# Predictions of a model fitted to DFT for real and hypothetical materials (not calculations)

monoclinic TaAs2(10-1) on cubic GaP(110) by ML-r2SCAN+rVV10 with HSE06 band edges (remark: this method failed a lab check) → electron barrier 1.21 eV
melt-quenched amorphous 67.8GeO2–11.1Al2O3–21.1TiO2 (mol%) by ML-r2SCAN (remark: a learned potential made the glass) → static dielectric constant 8.2